Machine-learning estimates, not calculations

According to surrogate HSE06, Au on a lattice site paired with an interstitial Co atom (Au$_{\mathrm{Si}}$–Co$_{\mathrm{i}}$) in c-Si has a pairing energy (energy cost of separating the pair) for Au$_{\mathrm{Si}}$[1-] + Co$_{\mathrm{i}}$[0] -> (Au$_{\mathrm{Si}}$–Co$_{\mathrm{i}}$)[1-] of 1.36 eV.
At the ML-predicted HSE06 level, Li substituting for Al paired with a vacant Al site (Li$_{\mathrm{Al}}$–Va$_{\mathrm{Al}}$) in wurtzite AlN (P6$_3$mc) shows a pairing energy (energy cost of separating the pair) for Fermi energy at the conduction band edge of -2.38 eV.
According to surrogate HSE06, Be substituting for Si paired with an interstitial H atom (Be$_{\mathrm{Si}}$–H$_{\mathrm{i}}$) in beta-SiC has a pairing energy (energy cost of separating the pair) for neutral pair from neutral constituents of 3.87 eV.
According to ML-predicted HSE06, Fe substituting for Ge paired with In substituting for Si (Fe$_{\mathrm{Ge}}$–In$_{\mathrm{Si}}$) in zinc-blende SiGe (long-range-ordered alloy) has a pairing energy (energy cost of separating the pair) for Fermi energy at the valence band edge of 0.66 eV.
At the ML-estimated HSE06 level, interstitial Cu next to interstitial F in monoclinic HfO2 (P21/c) (remark: shallow levels aren't counted) shows a donor ionization energy (1+/0) of 3.07 eV.
According to surrogate HSE06, Be substituting for Al paired with Lu substituting for Al (Be$_{\mathrm{Al}}$–Lu$_{\mathrm{Al}}$) in α-Al$_2$O$_3$ (R$\bar{3}$c) has a pairing energy (energy cost of separating the pair) for neutral pair from neutral constituents of 0.45 eV.
At the ML-predicted r2SCAN level, migration of the Mo interstitial in fluorite-type CaF$_2$ (Fm$\bar{3}$m) (net charge +4) shows a migration barrier of 2.26 eV.
According to estimated HSE06, F substituting for As paired with Si substituting for B (F$_{\mathrm{As}}$–Si$_{\mathrm{B}}$) in cubic BAs (F$\bar{4}$3m) has a pairing energy (energy cost of separating the pair) for neutral pair from neutral constituents of 2.23 eV.
According to ML-estimated r2SCAN, Mo migration by the interstitial mechanism in GaSb (F-43m) (zinc-blende, charge +1) has a migration barrier of 0.95 eV.
According to ML-estimated r2SCAN, Nb migration by the vacancy mechanism in ZrO2 (P42/nmc) (tetragonal, on Zr's site, paired with a vacancy of Zr, charge -3) has a migration barrier of 3.25 eV.
At the ML-predicted HSE06 level, Ga substituting for W paired with Zr substituting for W (Ga$_{\mathrm{W}}$–Zr$_{\mathrm{W}}$) in 2H-WS$_2$ shows a pairing energy (energy cost of separating the pair) for Ga$_{\mathrm{W}}$[1-] + Zr$_{\mathrm{W}}$[2-] -> (Ga$_{\mathrm{W}}$–Zr$_{\mathrm{W}}$)[3-] of -0.65 eV.
At the surrogate HSE06 level, Mn on Ti's site next to interstitial Cu in rutile TiO2 (P42/mnm) (remark: shallow levels aren't counted) shows a (2+/1+) CTL above the VBM of 1.63 eV.
According to ML-predicted r2SCAN, migration of the Ti interstitial in wurtzite GaN (P6$_3$mc) (net charge +4) has a migration barrier of 1.68 eV.
According to ML-HSE06, F substituting for O paired with K substituting for Ge (F$_{\mathrm{O}}$–K$_{\mathrm{Ge}}$) in rutile GeO$_2$ (P4$_2$/mnm) has a pairing energy (energy cost of separating the pair) for Fermi energy at the valence band edge of 0.59 eV.
According to ML-estimated HSE06, Ti substituting for Cu paired with an interstitial H atom (Ti$_{\mathrm{Cu}}$–H$_{\mathrm{i}}$) in Cu$_2$O (Pn$\bar{3}$m) has a pairing energy (energy cost of separating the pair) for Ti$_{\mathrm{Cu}}$[1+] + H$_{\mathrm{i}}$[1-] -> (Ti$_{\mathrm{Cu}}$–H$_{\mathrm{i}}$)[0] of 1.08 eV.
According to estimated HSE06, Al substituting for Ga paired with an interstitial Cu atom (Al$_{\mathrm{Ga}}$–Cu$_{\mathrm{i}}$) in ZB GaAs (remark: shallow levels aren't counted) has a (1+/1-) CTL below the CBM of 0.02 eV.